Estimates for ideal, clean interfaces

I4/mmm WSi2(101) on Cmcm NiB(010) by ML-r2SCAN+rVV10 => ideal work of separation (W_sep) 3.08 J m⁻²
L12 HfIr3(111) on cubic LaRh2(111) by ML-r2SCAN+rVV10 => ideal work of separation (W_sep) 3.95 J m⁻²
cubic LaAlO3(110) on cubic ZnS(110) by ML-r2SCAN+rVV10 => ideal work of separation (W_sep) 1.37 J m⁻²
B2 VTc(111) on rhombohedral Ca2PI(0001) by ML-r2SCAN+rVV10 (remark: this method failed a lab check: work of separation) => ideal work of separation (W_sep) 0.8 J m⁻²
cubic RuAl(100) on orthorhombic SiSe2(010) by ML-r2SCAN+rVV10 (remark: this method failed a lab check: work of separation) => ideal work of separation (W_sep) 3.67 J m⁻²
tetragonal MnIr(101) on cubic Sc3InN(100) by ML-r2SCAN+rVV10 => ideal work of separation (W_sep) 3.24 J m⁻²
hexagonal Ru(0001) on cubic BeS(111)B by ML-r2SCAN+rVV10 (remark: this method failed a lab check: work of separation) => ideal work of separation (W_sep) 1.45 J m⁻²
antifluorite Mg2Si(110) on zinc-blende ZnTe(110) by ML-r2SCAN+rVV10 => ideal work of separation (W_sep) 1.37 J m⁻²
hexagonal TaB2(10-12) on rhombohedral RbLuO2(10-14) by ML-r2SCAN+rVV10 (remark: this method failed a lab check: work of separation) => ideal work of separation (W_sep) 1.19 J m⁻²
orthorhombic CuSbS2(001) on c-BN(100) by ML-r2SCAN+rVV10 => ideal work of separation (W_sep) 1.11 J m⁻²
I4/mmm Y2BiO2(001) on Cmc21 WP2(010) by ML-r2SCAN+rVV10 => ideal work of separation (W_sep) 2.35 J m⁻²
orthorhombic Cu3Sn(100) on tetragonal LaCuOSe(100) by ML-r2SCAN+rVV10 (remark: this method failed a lab check: work of separation) => ideal work of separation (W_sep) 0.89 J m⁻²
hexagonal CdS(10-10) on wurtz-stannite Cu2CdSiSe4(010) by ML-r2SCAN+rVV10 => ideal work of separation (W_sep) 0.81 J m⁻²
hexagonal NiSb(10-10) on cubic RbBr(100) by ML-r2SCAN+rVV10 (remark: this method failed a lab check: work of separation) => ideal work of separation (W_sep) 0.22 J m⁻²
cementite-type Cr3C(011) on cubic SrO(100) by ML-r2SCAN+rVV10 (remark: this method failed a lab check: work of separation) => ideal work of separation (W_sep) 1.51 J m⁻²
L12 ScRh3(100) on hexagonal NbB2(11-20) by ML-r2SCAN+rVV10 => ideal work of separation (W_sep) 4.87 J m⁻²
cubic V3Sb(100) on antifluorite K2Te(111) by ML-r2SCAN+rVV10 (remark: this method failed a lab check: work of separation) => ideal work of separation (W_sep) 0.76 J m⁻²
CsCl-type NdHg(110) on cubic NaCl(110) by ML-r2SCAN+rVV10 (remark: this method failed a lab check: work of separation) => ideal work of separation (W_sep) 0.92 J m⁻²
cubic Ar(100) on α-CdP2(010) by ML-r2SCAN+rVV10 => ideal work of separation (W_sep) 0.17 J m⁻²
rhombohedral PrAlO3(01-12) on cubic Si(100) by ML-r2SCAN+rVV10 => ideal work of separation (W_sep) 2.16 J m⁻²
Fd-3m YNi2(100) on Pm-3m YbPd(110) by ML-r2SCAN+rVV10 => ideal work of separation (W_sep) 2.44 J m⁻²
tetragonal WSi2(001) on tetragonal FeNi(001) by ML-r2SCAN+rVV10 => ideal work of separation (W_sep) 4.03 J m⁻²
antiperovskite Ti3InN(100) on cubic Ti2C(110) by ML-r2SCAN+rVV10 => ideal work of separation (W_sep) 3.85 J m⁻²
cubic CsCl(110) on monoclinic Cu2GeSe3(010) by ML-r2SCAN+rVV10 => ideal work of separation (W_sep) 0.26 J m⁻²
I-4 ZnAl2Se4(001) on P4mm BaTiO3(100) by ML-r2SCAN+rVV10 => ideal work of separation (W_sep) 1.41 J m⁻²
cubic TiW(110) [bcc (110)] on orthorhombic InOF(011) by ML-r2SCAN+rVV10 (remark: this method failed a lab check: work of separation) => ideal work of separation (W_sep) 3.31 J m⁻²
Pt(111) on top of anti-anatase-type Mo2N(101) by ML-r2SCAN+rVV10 (remark: this method has passed no lab check, and failed one on pairs that react) => separation work 3.96 J m⁻²
bcc Na(110) on tetragonal SrAu2O4(100) by ML-r2SCAN+rVV10 (remark: this method failed a lab check: work of separation) => ideal work of separation (W_sep) 2.77 J m⁻²
rhombohedral LaCuO3(01-12) on hexagonal Nb3Te4(10-10) by ML-r2SCAN+rVV10 => ideal work of separation (W_sep) 3.09 J m⁻²
cubic BaSnO3(110) on orthorhombic Ag2O3(010) by ML-r2SCAN+rVV10 => ideal work of separation (W_sep) 1.81 J m⁻²
La(111) on top of TiSi2(010) (C49 type) by ML-r2SCAN+rVV10 (remark: this method has passed no lab check, and failed one on pairs that react) => separation work 2.7 J m⁻²
Fm-3m TaN(100) on Immm Rb2PtS2(011) by ML-r2SCAN+rVV10 (remark: this method failed a lab check: work of separation) => ideal work of separation (W_sep) 0.68 J m⁻²